Surrogate-model predictions

| Formula | System | Theory | Remark | Result |
|---|---|---|---|---|
| wurtzite AlN | Zr at a site normally held by Al with Sr at a site normally held by Al as its nearest neighbour | ML-predicted HSE06 | shallow levels aren't counted | +2/+1 thermodynamic level below the CBM 5.23 eV |
| wurtzite GaN | vacant N site with a single Cu interstitial as its nearest neighbour | ML-estimated HSE06 | shallow levels aren't counted | +1/0 level below the conduction band minimum 0.84 eV |
| monoclinic HfO2 | interstitial lithium beside fluorine substituting for oxygen | ML-predicted HSE06 | shallow levels aren't counted | transition level below conduction band (+2/0) 0.67 eV |
| sapphire (Al2O3) | nearest-neighbour pair of the F_O substitutional defect and Mo on the Al sublattice | estimated HSE06 | shallow levels aren't counted | depth of the 0/-1 level below the CBM 1.27 eV |